## amorphous GaNbO4 on monolayer MoTe2
ML-r²SCAN with hybrid band edges results
remark: a learned potential made the glass; this method failed a lab check
electron barrier: 0.29 eV

## Ti0.7Zr0.3O2/GaN heterojunction
ML-r²SCAN with hybrid band edges results
remark: a learned potential made the glass; this method failed a lab check
electron barrier: 0.72 eV

## B0.8Hf0.2O1.6/1L-MoS2 heterojunction
ML-r²SCAN with hybrid band edges results
remark: a learned potential made the glass; this method failed a lab check
electron barrier: 3.09 eV

## amorphous SrSiO3 on GaAs
ML-r²SCAN with hybrid band edges results
remark: a learned potential made the glass; this method failed a lab check
electron barrier: 2.47 eV

## Ti0.8Zr0.2O2/InGaAs2 heterojunction
ML-r²SCAN with hybrid band edges results
remark: a learned potential made the glass; this method failed a lab check
electron barrier: 1.52 eV

## La0.6Ga0.4O1.5/GaN heterojunction
ML-r²SCAN with hybrid band edges results
remark: a learned potential made the glass; this method failed a lab check
electron barrier: 1.44 eV

## Er0.6B0.4O0.91N0.39/1L-WS2 heterojunction
ML-r²SCAN with hybrid band edges results
remark: a learned potential made the glass; this method failed a lab check; 4f levels left out
electron barrier: 2.60 eV

## AlN/GaSb heterojunction
ML-r²SCAN with hybrid band edges results
remark: a learned potential made the glass; this method failed a lab check
electron barrier: 1.36 eV

## Lu0.5Sr0.5O0.91N0.23/GaN heterojunction
ML-r²SCAN with hybrid band edges results
remark: a learned potential made the glass; this method failed a lab check
electron barrier: 0.85 eV

## Nb0.7Mg0.3O2.05/4H-SiC heterojunction
ML-r²SCAN with hybrid band edges results
remark: a learned potential made the glass; this method failed a lab check
electron barrier: -0.12 eV

## Hf0.8Ba0.2O1.8/Ge heterojunction
ML-r²SCAN with hybrid band edges results
remark: a learned potential made the glass; this method failed a lab check
electron barrier: 2.80 eV

## Ti0.8Mg0.2O1.54N0.17/Si heterojunction
ML-r²SCAN with hybrid band edges results
remark: a learned potential made the glass; this method failed a lab check
electron barrier: 0.12 eV